Cs2VOsRuBr4O7 (I4/mmm) by ML-r2SCAN+rVV10 → effective mass of holes 2.31 mₑ
MgMo2(HVO4)(VO4)2 (P21/c) by ML-r2SCAN+U → effective mass of holes 8.6 mₑ
BaSrAs2O7 (P21/c) by ML-DFT-r2SCAN → effective mass of holes 14.9 mₑ
Hf2Sc3Ga3SnO15 (Cm) by ML-DFT-r2SCAN → effective mass of holes 3.4 mₑ
Tl3ZrCl7 (Cm) by ML-r2SCAN+rVV10 → effective mass of holes 1.50 mₑ
Li5NdTe4O16 (I41/a) by ML-DFT-r2SCAN → effective mass of holes 8.9 mₑ
BaPb(BO3)2 (R-3) by ML-r2SCAN+rVV10 → effective mass of holes 3.23 mₑ
MgGa2Se4 (P-1) by ML-r2SCAN+rVV10 → effective mass of holes 1.14 mₑ